Germanium replacing nitrogen (Ge_N) in AlN [P4_2/mnm, #136] (in the growth that favours it most) was studied in ML-r2SCAN with HSE06 band edges (remark: further charges may be stable), where its formation energy ΔEf with the Fermi level at the center of the bandgap equals 5.6 eV.
Within ML-r²SCAN, La5Zn6In4Co5 [Cm, #8] is found to have a compression modulus of 68 GPa.